Source of all values: a machine-learned model estimating the named method's output, not calculations or measurements. Some random noise has been added.

For a fluorine-for-phosphorus substitution neighboring a tungsten-for-indium substitution in zinc blende InP (F-43m), we find the ML-HSE06 Eb (neutral defects, positive if bound) to be -0.1 eV.
Applied to Re on In's site next to Y on In's site in bixbyite In2O3 (Ia-3), ML-HSE06 gives the E_bind for neutral pair from neutral constituents (energy released on pairing) as about 0.29 eV.
System: one S atom in place of a host Se atom in the first coordination shell of a vacant W site in 1L WSe2 (remark: all defects neutral); functional: ML-HSE06; pairwise binding energy: 0.5 eV.
Note that the ML-HSE06 binding energy Eb (neutral defects, energy cost of separating the pair) for a complex of scandium incorporated on the germanium sublattice and carbon incorporated on the oxygen sublattice in tetragonal GeO2 is 0.35 eV.
Estimated interfacial work of separation (both surfaces relaxed, impurity retained by the one that binds it more strongly) for the Cr(110)/MgO(110) (rock salt type) stack with 8.0 atoms of S per square nanometre between the layers (remark: this method failed a lab check: a work of adhesion's change between two substrates) (ML-r2SCAN+rVV10): 0.84 J m⁻².
Result for an interface holding H at 0.57 monolayer coverage between Sn(100) and Ni2Si(210) (Co2Si type) (remark: not checked against measurements), ML-r2SCAN level, work of separation (relaxed separated slabs minus the joined interface, per unit area, with the impurity on its preferred side): about 0.85 J m⁻².
In this work, the binding energy (positive if they attract) (between neutral defects) for As at the Ti position paired with Cr at the Ti position in rutile TiO₂ (No. 136) at the ML-HSE06 level is about 2.76 eV.
Next is Cd(0001) on ZrO2(100) (polar orthorhombic hafnia structure) with N at 0.20 monolayer coverage where the two meet (remark: not checked against measurements), where ML-r2SCAN puts the work of separation (relaxed separated slabs minus the joined interface, per unit area, with the impurity on its preferred side) at 0.6 J m⁻².
Question: For Os(0001) in contact with PtCoO2(01-12) (delafossite type) across an interface containing 1.0e15 atoms/cm² of Cl (remark: this method has passed no lab check, and failed one on pairs that react), what is the relaxed separation energy per unit area in ML-r2SCAN+rVV10? Answer: about 0.8 J m⁻².
If ML-HSE06 is used for a Cu atom occupying a B lattice site complexed with a vacancy on the N sublattice in zincblende boron nitride, the resulting pair binding energy for neutral pair from neutral constituents (energy cost of separating the pair) is 6.2 eV.
Here the energy of segregation (dopant at the optimal interface site minus dopant in the semiconductor) for Se on the Ge sublattice at the interface between Ni2Ge and Ge(110) (remark: an idealized interface) is given by ML-r2SCAN as about -2.1 eV.
With exchange and correlation described by ML-r2SCAN+rVV10, the film-substrate work of separation (including relaxation, with the impurity remaining on the surface where it is more stable) for an overlayer of Ag(111) on Si-ended V3Si(111) (A15 type) with 1.1e15 C atoms per square centimetre at the buried interface (remark: this method has passed no lab check, and failed one on pairs that react) is 1.3 J m⁻².
Next is the Pd(001)/PtCoO2(01-12) (delafossite type) junction incorporating 4.3 atoms of Mg per square nanometre (remark: not checked against measurements), where ML-r2SCAN puts the relaxed film-substrate work of separation at about 1.64 J m⁻².
Here the interfacial dopant segregation energy for the Sb_Si substitutional defect placed at the Ni2Si-on-SiGe(001) interface (remark: an idealized interface) is given by ML-r2SCAN as about -0.7 eV.
This section concerns Cl occupying one S site and Co on the W sublattice on neighbouring sites in 1L WS2, whose binding energy (separated minus paired, all defects neutral) in ML-HSE06 is 3.3 eV.
Our ML-HSE06 estimate of the pair binding energy (neutral pair from neutral constituents, positive if bound) for the $\mathrm{Hf_{i}}$-$\mathrm{Cu_{Ge}}$ complex in α-germanium is about 2.41 eV.
